Estimated by a model fitted to DFT

compound; functional; remark; work of separation [J/m²]
Nb(110) on B-ended TiB2(0001) (aluminium diboride structure); ML-predicted r²SCAN+rVV10; this method has passed no lab check, and failed one on pairs that react; 6.96
Cmcm YSi(111)/C2/m ZnV2O6(10-1); ML-predicted r²SCAN+rVV10; this method failed a lab check: work of separation; 2.01
I4/mcm Cr5B3(112)/Cmcm BaZnOS(001); ML-predicted r²SCAN+rVV10; this method failed a lab check: work of separation; 1.65
film of Ca(111) on MgTiO3(10−14); ML-predicted r²SCAN+rVV10; this method failed a lab check: a work of adhesion's change between two substrates; 1.32
P63/mmc Hf(10-11) on Pnma SrCaSn(001); ML-predicted r²SCAN+rVV10; this method failed a lab check: work of separation; 1.67
P63/mmc Ti2AlC(0001)/C2/c GdNbO4(110); ML-predicted r²SCAN+rVV10; this method failed a lab check: work of separation; 2.29
P4/mbm V3B2(100) on P-6m2 WC(11-20); ML-predicted r²SCAN+rVV10; -; 5.05
Fm-3m KCl(100)/Pnnm RuAs2(101); ML-predicted r²SCAN+rVV10; -; 0.36
I4/mmm WSi2(001) on Fm-3m KCl(100); ML-predicted r²SCAN+rVV10; this method failed a lab check: work of separation; 0.28
Immm Na2PtO2(011)/Pmn21 Cu2ZnSiS4(110); ML-predicted r²SCAN+rVV10; -; 0.52
I4/mmm SrGa4(103) on P4/nmm SrHBr(001); ML-predicted r²SCAN+rVV10; this method failed a lab check: work of separation; 0.3
Pm-3m TaIr3(100) on R-3c LaCuO3(01-12); ML-predicted r²SCAN+rVV10; -; 5.94
R-3m PtCoO2(01-12) on I-42d AgInS2(110); ML-predicted r²SCAN+rVV10; this method failed a lab check: work of separation; 0.94
I4/mcm Mo5Si3(101)/P63/mmc Tm(10-10); ML-predicted r²SCAN+rVV10; -; 3.51
F-43m SiGe(110)/Cmc21 Ge2ON2(110); ML-predicted r²SCAN+rVV10; -; 1.99
Fm-3m Fe3Si(111)/Pm-3m FeNi3(110); ML-predicted r²SCAN+rVV10; -; 5.38
Immm RbO(001)/I-42m Cu2HgSiTe4(110); ML-predicted r²SCAN+rVV10; -; 0.47
I-42m Cu2ZnSiTe4(001) on I4/mcm SrS2(001); ML-predicted r²SCAN+rVV10; -; 0.8
P-3m1 BaMg2Sb2(10-11)/Cmc21 Si2N2O(010); ML-predicted r²SCAN+rVV10; -; 1.75
R-3m B6P(01-12)/Cmc21 Ge2ON2(100); ML-predicted r²SCAN+rVV10; -; 3.47
Fd-3m TiW(110) [bcc (110)]/Fm-3m ThN(111); ML-predicted r²SCAN+rVV10; -; 3.42
P63/mmc Zn(0001)/P4/nmm InBi(102); ML-predicted r²SCAN+rVV10; -; 0.68
P63/mmc WSe2(0001) on Fm-3m LiBr(100); ML-predicted r²SCAN+rVV10; -; 0.27
F-43m GaAs(100) on Cmcm AgCuS(010); ML-predicted r²SCAN+rVV10; -; 1.69